# Values estimated by a neural network for possibly hypothetical materials (not first-principles results)

When the (010) surface of orthorhombic MgSb2Sr2 (space group Ibam, #72) is calculated with ML-r²SCAN, the ionization energy is 3.48 eV.
We ran ML-r2SCAN+rVV10 on the (10-10) surface of hexagonal Cu2MgSe4Si (space group P63mc, #186) and found that its ionization energy is 5.00 eV.
We ran ML-r²SCAN on the (-112) surface of KLiYClO3 (space group P-1) and found that its ionization energy is 4.74 eV.
We ran ML-r2SCAN+U+rVV10 on the (10-2) surface of monoclinic Cl4CuNa2 (space group P21/c, #14) and found that its ionization energy is 6.75 eV.